Surrogate-model predictions for materials that may not exist.

1. orthorhombic ZnGaSn2 intermetallic in No. 33: ML-DFT (r2SCAN) predicted band gap 0.00 eV
2. orthorhombic copper gold sulfide CuAuS in No. 63: ML-hybrid DFT (HSE06) predicted band gap 1.41 eV
3. tetragonal K5Li2Zr5Ag3S15 in No. 122: ML-r2SCAN+rVV10 formation energy -1.51 eV per atom
4. monoclinic CsFrSiTeS2 in No. 12: ML-r2SCAN+rVV10 mean electron effective mass 1.20 electron masses
5. Cs3NaGa4Te6 in C2/m: ML-DFT (r2SCAN) mean linear thermal expansion at 300 K 23.6 ppm/K
6. barite-type caesium perchlorate, Cl–Cs antisite pair, charge: 0: ML-r2SCAN+U energy to exchange two nearby atoms 4.57 eV
7. Ti3Ru electrode on amorphous SiO2: ML-DFT (r2SCAN) (remark: a learned potential made the glass; this method failed a lab check) effective work function 3.75 eV
8. amorphous SiO2/HfO2 interface modified by an oxide layer of 75 at.% Yb and 25 at.% Ta on a cation basis: ML-DFT (r2SCAN) (remark: a learned potential made the glass; this method failed a lab check; the HfO2 is largely crystalline) threshold shift -0.171 V
9. hafnium in copper at 750 K: ML-DFT (r2SCAN) free energy of segregation to grain boundaries -0.83 eV
10. orthorhombic potassium sodium hafnium fluoride KNaHfF6 (001) surface in No. 33, from the bulk band edges: ML-hybrid DFT (HSE06) ionization potential 9.67 eV
11. 3C-SiC(001) contacted by TiNi: ML-DFT (r2SCAN) interface energy 1.28 J/m²
12. GaN(0001) contacted by PtSn: ML-r2SCAN with HSE06 band edges (remark: this method failed a lab check) electron barrier 1.12 eV
13. cubic neodymium palladium oxide Nd2Pd2O7 in No. 227: ML-PBEsol+U static dielectric constant 18.5
14. trigonal Hf3Zr3Si2Ge4 in No. 164: ML-DFT (r2SCAN) shear modulus 80 GPa
15. a-P0.72Y0.19La0.09O2.22: ML-r2SCAN+rVV10 (remark: a learned potential made the glass) Young's modulus 57 GPa
16. SrZn5Ga2 in Immm, Ga and Zn on each other's sites, charge: 0: ML-DFT (r2SCAN) energy to exchange two nearby atoms 0.04 eV
17. monoclinic Mg6Al4Zn3Ga2 intermetallic in No. 15: ML-DFT (r2SCAN) predicted band gap 0.00 eV
18. cubic Be4Te3Se in No. 215, migration of the Be interstitial, ion charge: 2, path: the easiest: ML-r2SCAN+rVV10 on a learned potential's paths migration barrier 0.39 eV
19. trigonal HfSe2(0001) on top of orthorhombic Rh2O3(100): ML-r2SCAN+rVV10 (remark: this method failed a lab check) work of separation 0.85 J/m²
20. rhombohedral Bi (elemental bismuth) in No. 166, dilute Cu impurity: ML-r2SCAN+rVV10 heat of solution from its element 1.65 eV
21. orthorhombic tantalum niobium germanide TaNbGe in No. 62: ML-DFT (PBEsol) resistivity at 300 K 30.8 μΩ cm
22. orthorhombic aluminum protactinium niobium oxide Al4PaNb3O16 in No. 25: ML-DFT (r2SCAN) bulk modulus 225 GPa
23. amorphous Si82Al11Ta7 oxide: an ML model of a learned potential density 2.56 g/cm³
24. hexagonal Ta8CdIn3Sn intermetallic in No. 187: ML-DFT (r2SCAN) plasma energy in r2SCAN 2.73 eV